Every entry in this file is a machine-learned estimate of what the listed functional would return, not a calculated or measured result. Some random noise has been added.

We consider an interface holding silicon impurities at 1.2e15 cm⁻² between Ag (111) and Ca-terminated CaSnO$_{3}$ (010) (remark: this method failed a lab check: a work of adhesion's change between two substrates), for which the ML-r²SCAN+rVV10 relaxed adhesion energy (work per area to split the interface, minimized over which surface keeps the impurity) is 1.61 J/m^2.
For the segregation energy for the Pb (fcc)/Si (001) heterointerface hosting the B_i defect (remark: an idealized interface), the ML-r2SCAN value is -1.4 eV.
The binding energy (positive if they attract) (between neutral defects) obtained with ML-HSE06 for a N interstitial adjacent to a substitutional Na dopant in Si is about 2.1 eV.
Note that the ML-HSE06 binding energy (positive means attraction) for neutral pair from neutral constituents for silver substituting for silicon adjacent to iron in an interstitial position (Ag_Si–Feᵢ) in zircon-type ZrSiO₄ is about 6.4 eV.
We report the ML-r2SCAN dopant segregation energy (best interface site relative to the semiconductor interior, negative if the interface is preferred) for interstitial sodium placed at the Mo$_{3}$Si (A15)-on-SiGe (110) interface (remark: an idealized interface) as -0.9 eV.
With exchange and correlation described by ML-r²SCAN+rVV10, the separation energy per unit area (after relaxation, impurity kept on the side that minimizes the energy) for an interface holding 8.9 atoms of boron per square nanometre between Pd (111) and Nb$_{2}$O$_{5}$ (111) (remark: this method failed a lab check: a work of adhesion's change between two substrates) is about 1.8 J/m^2.
If you need the pairing energy for neutral pair from neutral constituents (energy cost of separating the pair) for P on S's site next to interstitial C in zinc-blende ZnS (F-43m), ML-HSE06 gives 2.5 eV.
Using ML-HSE06, we find that the pair binding energy (energy of the isolated neutral defects minus that of the neutral pair) for lanthanum at a site normally held by Mo immediately neighbouring phosphorus occupying one Mo site in single-layer MoSe$_{2}$ is 1.2 eV.
The predicted pair binding energy (neutral defects, isolated defects minus complex) for the H$_\text{i}$-Bi$_\text{N}$ complex in 2H-aluminum nitride, using ML-HSE06, is about 0.66 eV.
Within ML-HSE06, the pairing energy for neutral pair from neutral constituents (energy cost of separating the pair) for a pair made of Zn at an interstitial site and Fe at an interstitial site in diamond cubic Si (#227) comes to about 1.1 eV.
Using ML-r2SCAN, we find that the relaxed adhesion energy (work per area to split the interface, minimized over which surface keeps the impurity) for an interface holding 4.9e14 titanium atoms per square centimetre between Nb (110) and Ti-terminated Ti$_{5}$Si$_{3}$ (0001) (remark: not checked against measurements) is 3.34 J/m^2.
The dopant segregation energy (positive if the dopant prefers the semiconductor interior to every interface site) obtained with ML-r2SCAN for Hf$_{5}$Si$_{3}$ on Ge (001) with the selenium-on-Ge substitution at the interface (remark: an idealized interface) is -3.6 eV.
In this work, the binding energy of the complex for neutral defects (energy released on pairing) for a complex of a substitutional niobium atom and a substitutional molybdenum atom in diamond-cubic Ge (Fd-3m) at the ML-HSE06 level is about 1.7 eV.
If you need the pairing energy (> 0 is attractive) for neutral defects for Ta on Zn's site next to interstitial vanadium in ZnTe (F-43m), ML-HSE06 gives 2.2 eV.
